Cr(110) on MoSi2(001) (molybdenum disilicide structure) / ML-r2SCAN+rVV10 (remark: this method failed a lab check) / work of separation: 4.22 J/m2